Machine-learning estimates, not calculations

trirutile MgSb2O6(001) on trigonal MgBr2(0001) was studied in estimated r2SCAN+rVV10, where its work of interfacial separation equals 0.27 J/m². TiSi-ended Ti5Si3(0001) (Mn5Si3 type) with a Cu3Au(111) overlayer was studied in estimated r2SCAN+rVV10 (remark: this method has passed no lab check, and failed one on pairs that react), where its work of separation (WoS) equals 2.84 J/m². tetragonal Mo2B(001) on cubic TmMg(110) was studied in estimated r2SCAN+rVV10, where its work of interfacial separation equals 3.52 J/m². Cmcm CaAg(111) on Fm-3m ZrO2(110) was studied in estimated r2SCAN+rVV10 (remark: this method failed a lab check: work of separation), where its work of interfacial separation equals 1.91 J/m². hexagonal TlInS2(0001) on trigonal MgBr2(0001) was studied in estimated r2SCAN+rVV10, where its work of interfacial separation equals 0.2 J/m². Within estimated r2SCAN+rVV10, cubic C(111) on monoclinic Ca3V2O8(100) is found to have a work of interfacial separation of 1.12 J/m². orthorhombic V3B4(112) on hexagonal ZrNi3(10-10) was studied in estimated r2SCAN+rVV10, where its work of interfacial separation equals 4.48 J/m². ferroelectric orthorhombic ZrO2(100) on perovskite GdGaO3(100) was studied in estimated r2SCAN+rVV10, where its work of interfacial separation equals 2.2 J/m². Within estimated r2SCAN+rVV10, cubic KBr(110) on orthorhombic CaZrO3(001) is found to have a work of interfacial separation of 0.5 J/m². Within estimated r2SCAN+rVV10, cubic Li2Se(111) on trigonal CaCd2As2(0001) is found to have a work of interfacial separation of 0.91 J/m². orthorhombic FeB(210) on cubic LuS(100) was studied in estimated r2SCAN+rVV10, where its work of interfacial separation equals 2.05 J/m². tetragonal Mo5Si3(110) on cubic LaCd(110) was studied in estimated r2SCAN+rVV10, where its work of interfacial separation equals 2.61 J/m².